Rough figures, taken from calculations and perturbed at random

We ran approximate HSE06 hybrid DFT on antisite N on the O sublattice paired with F at the O position (N_O–F_O) in sinoite (Si2N2O) and found that its (1+/0) defect level above the top of the valence band is 1.52 eV.